Output of a DFT surrogate for possibly hypothetical materials:

Calculations on ZnGa2Cu2Sr [No. 63] with ML-r²SCAN yield a resistivity times mean free path of 20.2 ×10⁻¹⁶ Ω m².

With ML-r²SCAN+rVV10, we obtain for Co2Cs2As2S [No. 139] a resistivity times mean free path of 46.0 ×10⁻¹⁶ Ω m².

With ML-r²SCAN, we obtain for Y2Sr3Si3 [No. 55] a resistivity times mean free path of 226 ×10⁻¹⁶ Ω m².

Calculations on Ag2IrZn6 [No. 164] with ML-r²SCAN yield a resistivity times mean free path of 11.7 ×10⁻¹⁶ Ω m².